BaSrCa₆B₁₆S₃₂ in P222, no. 16 was studied in ML-r²SCAN, where its bulk elastic modulus equals 56 GPa.